Surrogate-model predictions

Cmcm Fe3Al2Si4(001) on Im-3m Li(100) | ML-predicted r2SCAN+rVV10 | ideal work of separation 2.3 J/m²